Surrogate-model predictions

compound  space group  system  theory  remark  result
bulk 2H-WS2  -  C_S-Se_S complex  ML-estimated HSE06  shallow levels aren't counted  distance of the 0/-1 level below the conduction band 0.94 eV
hafnon, HfSiO4  -  Sb substituting for Hf next to Sb at a site normally held by Si  ML-HSE06  shallow levels aren't counted  0/-2 thermodynamic level below the CBM 2.29 eV
anatase TiO2  I41/amd  complex of one Si atom in place of a host Ti atom and Li occupying one Ti site at nearest-neighbour separation  ML-predicted HSE06  shallow levels aren't counted  energy of the +1/0 transition below the conduction band bottom 2.57 eV
monoclinic ZrO2  -  S_O substitutional defect directly beside W on the Zr sublattice  ML-estimated HSE06  shallow levels aren't counted  depth of the +4/+2 level below the CBM 3.71 eV